Estimated by a model fitted to DFT

surrogate HSE06 gives the Be_Hf-Na_i complex in monoclinic HfO2 (remark: shallow levels aren't counted) a (+2/+1) level measured from the valence band maximum of 0.42 eV.
ML-predicted HSE06 gives Fe at an interstitial site adjacent to C at a site normally held by O in α-Al2O3 [R-3c] a defect-pair binding energy for C_O(-1) + Fe_i(+1) → C_O–Fe_i(0) of 2.34 eV.